Values estimated by a neural network for possibly hypothetical materials (not first-principles results):

Formula	Symmetry	Case	Functional	Remark	Result
K2AgP (011) surface	Cmcm, orthorhombic	-	an ML model of the study of adsorption in HSE06 (starting from r2SCAN+rVV10's structures)	-	S adsorption energy (HSE06) -1.20 eV
β-(Al0.125Ga0.875)2O3/β-Ga2O3 heterostructure on a (−201) β-Sc2O3 substrate	-	-	an ML model of a dielectric-dependent hybrid + spin-orbit coupling	this method failed a lab check	conduction-band offset (second layer minus the first layer) -0.18 eV
LiSr5GdMg5O12	P-1, triclinic	-	ML-r2SCAN meta-GGA	-	ε_∞ 3.46
BeBi2SnO6	P1, triclinic	-	ML-r2SCAN+U	-	effective mass of holes 2.30 m_e
Ni (111)/rutile-structured IrO2 (100) interface	-	-	ML-r2SCAN+rVV10	this method failed a lab check	work of separation (WoS) 3.14 J/m²
AgSb3S6	P21/m, monoclinic	neutral Va_S center, S-rich limit	ML-r2SCAN meta-GGA	-	E_form 0.28 eV
I4/mmm Hf3Te2(001) on P212121 BeO2H2(001)	-	-	ML-r2SCAN+rVV10	this method failed a lab check	work of interfacial separation 0.25 J/m²
KTeOF3	P42/n	(120) surface	ML-r2SCAN meta-GGA	-	surface energy γ 0.21 J/m²
NiTi2V2N3	P21/m	(100) surface	ML-r2SCAN meta-GGA	-	work function Φ 3.71 eV
LiBiSiS4	P4/nbm, tetragonal	-	ML-r2SCAN and r2SCAN+rVV10	-	ε_∞ 7.04
LiIn2AgSn2S8	P-3m1	-	ML-r2SCAN+rVV10	-	effective mass of holes 1.42 m_e
Lu2NiSi6	Cmmm, orthorhombic	-	ML-r2SCAN meta-GGA	-	average linear thermal expansivity at room temperature 10.4 ×10⁻⁶ K⁻¹
amorphous Si0.69Al0.23Zr0.08O1.52N0.25	-	-	ML-r2SCAN+rVV10	a learned potential made the glass	formation energy per atom -2.74 eV/atom
Y2Mo3O12 (010) surface	Pbcn, orthorhombic	from the bulk band edges	ML-HSE06 hybrid DFT	-	IP 10.36 eV
BiSiTe3	P-31m, trigonal	Ge_Te center, under the most favorable growth conditions for the defect	ML-r2SCAN+rVV10 with HSE06 band edges	further charges may be stable	ΔH_f (E_F = E_VBM + E_g/2) 1.16 eV
Sc2WN4	Fddd	W migration by the interstitial mechanism, charge: 2, path: the easiest	ML-r2SCAN on a learned potential's paths	-	diffusion energy barrier 1.33 eV